Surrogate-model predictions

With ML-HSE06, we obtain for B on Si's site next to Pt on C's site in 4H-SiC [P63mc] (remark: shallow levels aren't counted) a transition level above valence band (-1/-2) of 3.05 eV. With surrogate HSE06, we obtain for K on Si's site next to Zr on Si's site in α-quartz SiO2 [P3221] a binding energy (positive if they attract) (K_Si(+1) + Zr_Si(0) + h⁺ → K_Si–Zr_Si(+2)) of 1.08 eV. Calculations on vanadium migration by the interstitial mechanism in LaAlO3 [R-3c] (rhombohedral, charge 0) with ML-r2SCAN yield a migration barrier of 1.61 eV. Calculations on I migration by the interstitial mechanism in ZnS [F-43m] (zinc-blende, charge +1) with ML-HSE06 yield a migration barrier of 0.78 eV. Calculations on Pd on Si's site next to interstitial Co in diamond cubic Si [Fd-3m] with surrogate HSE06 yield a binding energy (positive if they attract) (Pd_Si(-1) + Co_i(0) → Pd_Si–Co_i(-1)) of 1.17 eV. Calculations on Sc on La's site next to Si on O's site in hexagonal La2O3 [P-3m1] with surrogate HSE06 yield a binding energy (positive if they attract) (between neutral defects) of 0.99 eV. With surrogate HSE06, we obtain for Sb migration by the interstitial mechanism in GeO2 [P3121] (α-quartz, charge +5) a migration barrier of 1.34 eV. With surrogate HSE06, we obtain for a nearest-neighbor Li_{i}–Li_{i} pair in GaN a binding energy (positive if they attract) (Fermi level at mid-gap) of -0.29 eV. With estimated HSE06, we obtain for a nearest-neighbor In_{Al}–Mn_{Al} pair in AlN (remark: shallow levels aren't counted) a transition level above valence band (0/-1) of 2.38 eV. Calculations on a nearest-neighbor Fe_{Zn}–Zn_{i} pair in ZnO with surrogate HSE06 (remark: shallow levels aren't counted) yield a transition level above valence band (+3/+2) of 0.36 eV. With ML-HSE06, we obtain for Re on Ge's site next to interstitial F in diamond-cubic Ge [Fd-3m] (remark: shallow levels aren't counted) a transition level below conduction band (+2/+1) of 0.37 eV. Calculations on interstitial Co diffusion in BN [No. 216] (zinc-blende, singly positive) with surrogate r2SCAN yield a migration barrier of 1.29 eV. With surrogate HSE06, we obtain for a nearest-neighbor In_{Al}–H_{i} pair in corundum (Al2O3) a binding energy (positive if they attract) (between neutral defects) of 0.16 eV. With surrogate HSE06, we obtain for a nearest-neighbor As_{C}–Co_{i} pair in diamond (C) (remark: shallow levels aren't counted) a transition level above valence band (+2/+1) of 2.36 eV. Calculations on a nearest-neighbor C_{N}–Zr_{Si} pair in beta-Si3N4 with surrogate HSE06 (remark: shallow levels aren't counted) yield a transition level above valence band (-1/-2) of 5.24 eV. Calculations on a nearest-neighbor Fe_{Zr}–Sc_{Zr} pair in m-ZrO2 with ML-predicted HSE06 yield a binding energy (positive if they attract) (Fe_Zr(+1) + Sc_Zr(0) → Fe_Zr–Sc_Zr(+1)) of 0.36 eV.